Estimates, from a fitted model

# ML-estimated a-axis lattice constant [Å]; ML-estimated thermal conductivity [W/(m K)]; ML-estimated ΔH_f [eV atom⁻¹]; ML-estimated Young's modulus [GPa]; ML-estimated melting temperature T_m [K]
Ce3NO (Pm-3m): 4.636, 8.9, -2.0, 119, 2026
Mg2Zn3Ag (P63/mmc): 6.093, 64, -0.14, 88, 859
C0.04In0.96N (P63mc): 3.896, 39.9, -0.07, 148, 1607
Hf4NiTl (F-43m): 8.40, 11.5, -0.33, 154, 1714
CsFeC3O3 (Fm-3m): 9.33, 2.63, -1.0, 41.7, 965
Ag10Zn2Sb4S13 (I-43m): 10.34, 0.239, -0.29, 32.7, 853
BaGe3Ca (I4mm): 5.078, 10.7, -0.61, 64, 1278
CsCd0.95Zn0.05Sb (P4/nmm): 4.983, 0.93, -0.46, 29.4, 979
CeSb5 (P6/mmm): 5.681, 7.6, -0.47, 69, 1136
Gd4.4CoMg0.6 (F-43m): 11.44, 1.49, -0.15, 54, 1072
GeH6C2Se (P41212): 9.30, 2.32, -0.09, 11.6, 335
LaSb2IO4 (P4/mmm): 4.020, 1.54, -2.1, 80, 1289
K3SiF7 (P4/mbm): 7.84, 1.23, -3.3, 38.3, 893
Nd2Ni2I (P-6m2): 4.215, 4.04, -0.75, 54, 1372
AsCrFeTi (F-43m): 5.507, 8.6, -0.50, 236, 1609
GdCoPO (P4/nmm): 3.840, 8.4, -2.1, 153, 1807
Eu2V2O7 (Fd-3m): 9.72, 2.89, -3.0, 224, 2062
Dy(FeSi)6 (P6/mmm): 5.526, 5.8, -0.46, 284, 1670
HoRh5 (P6/mmm): 4.927, 30.4, -0.29, 224, 2094
Na2HfSeO6 (P213): 7.49, 2.32, -2.2, 135, 1391
Au0.84Zr0.16 (Fm-3m): 6.62, 20.7, -0.32, 107, 1424
Mn0.94Ge0.85Bi1.74Sb0.25Te5 (P-3m1): 4.311, 0.84, -0.26, 49.0, 865
Cs2AgPrCl6 (Fm-3m): 11.22, 0.411, -2.2, 26.1, 940
Sr2Mg3Cu9Pt7 (P-6): 7.43, 46.7, -0.43, 132, 1321